Estimates for ideal, clean interfaces

tetragonal MnIr (112)/hexagonal Tc (10$\bar{1}$1) interface by estimated r2SCAN+rVV10 → ideal work of separation (W$_{sep}$) 4.85 J m⁻²
tetragonal Ta$_{5}$Si$_{3}$ (110)/cubic V$_{3}$Sb (110) interface by estimated r2SCAN+rVV10 → ideal work of separation (W$_{sep}$) 5.22 J m⁻²
Cmcm BaPd(010) on Pnma GaO2H(100) by estimated r2SCAN+rVV10 (remark: this method failed a lab check: work of separation) → ideal work of separation (W$_{sep}$) 0.84 J m⁻²
TaN (11$\bar{2}$0) [P$\bar{6}$2m]/orthorhombic Ca$_{2}$Ge (100) interface by estimated r2SCAN+rVV10 (remark: this method failed a lab check: work of separation) → ideal work of separation (W$_{sep}$) 1.56 J m⁻²
Ir(111) on Mg-ended MgB2(0001) (aluminium diboride structure) by estimated r2SCAN+rVV10 (remark: this method has passed no lab check, and failed one on pairs that react) → separation work 3.88 J m⁻²
orthorhombic Y$_{3}$Ge$_{4}$ (001)/rock-salt MgO (100) interface by estimated r2SCAN+rVV10 (remark: this method failed a lab check: work of separation) → ideal work of separation (W$_{sep}$) 0.67 J m⁻²
defect chalcopyrite ZnIn$_{2}$Se$_{4}$ (001)/double perovskite Ca$_{3}$WO$_{6}$ (001) interface by estimated r2SCAN+rVV10 → ideal work of separation (W$_{sep}$) 1.17 J m⁻²
monoclinic AlGa$_{3}$N$_{4}$ (010) [wurtzite (11-20)]/antiperovskite K$_{3}$OI (100) interface by estimated r2SCAN+rVV10 → ideal work of separation (W$_{sep}$) 1.83 J m⁻²
P63/mmc PtSn(10-11) on I-42d ZnGeAs2(110) by estimated r2SCAN+rVV10 (remark: this method failed a lab check: work of separation) → ideal work of separation (W$_{sep}$) 1.75 J m⁻²
tetragonal Ba$_{4}$Sb$_{2}$O (001)/orthorhombic TcP$_{3}$ (100) interface by estimated r2SCAN+rVV10 → ideal work of separation (W$_{sep}$) 0.74 J m⁻²
rhombohedral KSmS$_{2}$ (10$\bar{1}$4)/cubic Ar (110) interface by estimated r2SCAN+rVV10 → ideal work of separation (W$_{sep}$) 0.13 J m⁻²
bcc Ta (100)/orthorhombic V$_{6}$Si$_{5}$ (110) interface by estimated r2SCAN+rVV10 → ideal work of separation (W$_{sep}$) 4.86 J m⁻²